Estimates, from a fitted model

For each compound: ML-estimated enthalpy of formation [eV/atom]; ML-estimated Young's modulus [gigapascals]
BiF<sub>8</sub>Nb -2.80 37.7
V<sub>2</sub>Ge<sub>5</sub> -0.15 226
Sr<sub>0.5</sub>Nb<sub>0.02</sub>Ta<sub>0.98</sub>O<sub>3</sub> [Pnma] -3.23 196
KTl<sub>3</sub> [Cmcm] -0.16 19.7
Y<sub>4</sub>Co<sub>2</sub>O<sub>9</sub> -3.08 170
Tb9ScTa4O25 -3.67 208
SMg<sub>4</sub> -0.53 57
K<sub>3</sub>CrCl<sub>6</sub> -1.94 21.5
AgCBrO -0.49 15.6
DyO<sub>2</sub> -3.36 190
MnP<sub>2</sub>O<sub>4</sub> -2.13 67
Hg<sub>4</sub>GeSe<sub>6</sub> -0.26 42.0
As<sub>3</sub>Pb 0.00 54
SmSb2IO4 -2.07 84
Mn<sub>7</sub>N<sub>8</sub> -0.39 258
Se6Br2O11 -0.77 32.7